Estimates, from a fitted model

# ML-estimated high-frequency dielectric constant; ML-estimated energy gap [electron volts]; ML-estimated Debye temperature θ_D [K]; ML-estimated total thermal conductivity [W/(m K)]
SrMg2As2: 7.5 1.69 350 5.8
Si(Sc3S5)4: 6.9 2.19 400 2.6
Sn0.997Te0.2O0.8: 11 0.86 230 1.9
Rb2CrP2O9: 2.7 2.02 290 1.8
LiTaHfO5: 4.1 4.57 410 3.1
CrGe3O6: 4.1 2.70 420 4.6
YbTeBiSe2: 15 0.30 170 0.77
CoFe4P12: 20 0.28 700 16
Cs0.05Rb1.95SeCl6: 3.7 2.62 170 0.68
CaMg6Zn3O10: 3.4 5.09 660 3.2
BaTaF7 (P2_1/m): 2.3 7.62 260 1.6
KCd4N3: 7.8 0.80 270 5.8
MnBi0.3Sb1.7Te4: 30 0.17 170 1.1
MoCl6 (Pnma): 4.7 2.14 170 1.4
La2Zn2Se5: 7.6 1.93 240 0.9
La2MnCuO6: 6.7 0.99 390 2.9